Surrogate-model predictions

Within estimated r2SCAN+rVV10, tetragonal Mo2B(211) on cubic ScAl3(100) is found to have a separation work of 3.94 J/m².

Within estimated r2SCAN+rVV10, Pm-3m SrTl(100) on Cmcm YSi(001) is found to have a separation work of 1.62 J/m².

cubic Si(110) on tetragonal Cu2HgGeS4(110) was studied in estimated r2SCAN+rVV10, where its separation work equals 1.9 J/m².

anti-ThCr2Si2-type La2BiO2(103) on rhombohedral RbHoSe2(10-14) was studied in estimated r2SCAN+rVV10 (remark: this method failed a lab check: work of separation), where its separation work equals 1.02 J/m².

trigonal CaCd2Sb2(0001) on cubic SiC2N4(111) was studied in estimated r2SCAN+rVV10, where its separation work equals 0.87 J/m².

Within estimated r2SCAN+rVV10, a film of Ca(111) on RuO2(101) (remark: this method has passed no lab check, and failed one on pairs that react) is found to have an ideal work of separation (W_sep) of 3.43 J/m².

Within estimated r2SCAN+rVV10, cubic ThN(110) on cubic PbS(110) (remark: this method failed a lab check: work of separation) is found to have a separation work of 1.71 J/m².

cubic GaN(100) on rock-salt KH(100) was studied in estimated r2SCAN+rVV10, where its separation work equals 1.41 J/m².

cubic AcH2(111) on β-Ta2N(0001) was studied in estimated r2SCAN+rVV10, where its separation work equals 2.5 J/m².

Within estimated r2SCAN+rVV10, hexagonal Co(0001) on hexagonal Mg(0001) is found to have a separation work of 2.64 J/m².

Within estimated r2SCAN+rVV10, Pnma Sn2S3(001) on I-42d SiO2(101) is found to have a separation work of 1.46 J/m².

P6/mmm LaGa2(10-12) on Fm-3m VN(100) was studied in estimated r2SCAN+rVV10, where its separation work equals 1.51 J/m².